Values estimated by a neural network for known or invented materials (not simulated directly).

## tetragonal K₂HgO₂(001) with a tetragonal BiOI(001) overlayer
ML-r2SCAN+rVV10 with HSE06 band edges results
VBO (BiOI relative to K₂HgO₂): -1.88 eV

## cubic KCl(100) with a trigonal SrZn₂As₂(10-11) overlayer
ML-r2SCAN+rVV10 with HSE06 band edges results
VBO (SrZn₂As₂ relative to KCl): 4.45 eV